compound, space group, case, theory, remark, result
LiYCl4, C2/c, -, ML-r²SCAN0, -, total (electronic + ionic) dielectric constant 7
Sc4Ru2Zn, R-3m, "neutral vacant Zn site (VZn), under zinc-rich conditions", ML-r2SCAN meta-GGA, -, energy of formation 1.1 eV
Ta2Ni3Pd3, Pmmm, (010) surface, ML-r2SCAN meta-GGA, -, vacuum work function 4.6 eV
RbH2AsO4, Fdd2, -, ML-r2SCAN meta-GGA, -, ε_∞ 2.4
Sc4Ta5Ti6N14, Immm, (105) surface, ML-r2SCAN meta-GGA, -, surface energy γ 1.8 J/m2
ZrSbH, P4/nmm, -, ML-r2SCAN meta-GGA, -, predicted energy gap 0.0 eV
Tc impurity in Ti at T = 600 K, -, -, ML-r2SCAN meta-GGA, -, grain boundary segregation free energy -0.4 eV
CaSnSe2, I-42d, "diffusion of interstitial Ca, ion charge: 1, path: the easiest", ML-r²SCAN on a learned potential's paths, -, migration energy ΔE_m 0.4 eV
a-Hf0.52Mg0.43Y0.05O1.41N0.09, -, -, ML-r²SCAN+rVV10, a learned potential made the glass, Young's modulus of elasticity 140 GPa
Ti2Cd2Sc3, P-3m1, -, "ML-r²SCAN+rVV10, quasi-harmonic to first order", -, mean linear thermal expansion coefficient at 300 K from r2SCAN 11 ppm/°C
"LaGaxY1−xO3 (x = 0.25)/BaZrO3 heterojunction, coherently strained to (001)-oriented BaSn0.5Ti0.5O3", -, -, an ML model of a dielectric-dependent hybrid with spin–orbit coupling, this method failed a lab check, band offset VBM(LaGa0.25Y0.75O3) − VBM(BaZrO3) 0.4 eV
NiGeTe3, R-3m, -, ML-r²SCAN+rVV10, -, ΔH_f -0.1 eV/atom
CsCrP2Se3S4, P-1, -, ML-r²SCAN+rVV10, -, electron effective mass 5 m0
"a-ZnO–WO3–Ga2O3 (86.5 mol% ZnO, 9.4 mol% WO3, 4.2 mol% Ga2O3)", -, -, ML-r²SCAN+rVV10, a learned potential made the glass, Young's modulus of elasticity 85 GPa
"(Gd,Be)O_x-inserted amorphous SiO2/HfO2 (inserted cations: 75% Gd, 25% Be)", -, -, ML-r2SCAN meta-GGA, a learned potential made the glass; this method failed a lab check; the HfO2 is largely crystalline, threshold voltage shift ΔV_th -0.35 V
Al2WPt, P4/mmm, (101) surface, ML-r2SCAN meta-GGA, -, r2SCAN-calculated hydrogen adsorption energy ΔE_H -0.8 eV
"a-TiO2–SiO2–ZrO2 (50 mol% TiO2, 27 mol% SiO2, 23 mol% ZrO2)", -, -, ML-r²SCAN+rVV10, a learned potential made the glass, Young's modulus of elasticity 103 GPa
Sn in Ta at 900 K, -, -, ML-r2SCAN meta-GGA, -, grain boundary segregation free energy -0.4 eV
CuInSn2S4, P2_1, -, ML-HSE06 hybrid DFT, -, predicted energy gap 1.6 eV
"InP1−xSbx (x = 0.9375)/CdS1−xTex (x = 0.875) heterojunction, coherently strained to (001)-oriented CdTe", -, -, ML-HSE06 with spin–orbit coupling, this method failed a lab check, band offset CBM(CdS0.125Te0.875) − CBM(InP0.0625Sb0.9375) 0.4 eV
Pd(111) on LaPO4(001) (monazite structure), -, -, ML-r²SCAN+rVV10 with HSE06 band edges, -, electron injection barrier 4.0 eV
Ba2Th3Zr3O8F12, P-1, -, ML-r2SCAN meta-GGA, -, electron effective mass 15 m0
Sr2La4YPd17, C2/c, -, ML-r2SCAN meta-GGA, -, shear modulus G 35 GPa
LaRu2Sb, Fm-3m, -, ML-r2SCAN meta-GGA, -, K_0 146 GPa
Rb2Y2PdS6, Im-3m, -, ML-r²SCAN+rVV10, -, predicted energy gap 0.6 eV
LiSc4Ag3O8, Cmm2, -, ML-r2SCAN meta-GGA, -, "isotropic average of the lattice thermal conductivity tensor at 300 K without isotopic disorder (phonon Boltzmann equation, r2SCAN meta-GGA) 6 W/mK"
"Hf5Te4(110) on top of Si(110), fit 2", -, -, ML-r²SCAN+rVV10, this method failed a lab check, work of separation 1.4 J/m2
film of crystalline NbNi on a-Al2O3, -, -, ML-r2SCAN meta-GGA, a learned potential made the glass; this method failed a lab check, metal gate effective work function 4.1 eV
Rb2KZn2F7, I4/mmm, -, ML-r2SCAN meta-GGA, -, predicted energy gap 5.0 eV
Th7ZrN8H8, F-43m, -, ML-r2SCAN meta-GGA, -, electron effective mass 1.2 m0
"(Ac,Ce)O_x-inserted amorphous SiO2/HfO2 (inserted cations: 75% Ac, 25% Ce)", -, -, ML-r2SCAN meta-GGA, a learned potential made the glass; this method failed a lab check; the HfO2 is largely crystalline, threshold voltage shift ΔV_th -0.56 V
Ca3ZrTi2Ge3O15(100) slab, C2/c, -, ML-r2SCAN meta-GGA, -, ionization potential (IP) 6.9 eV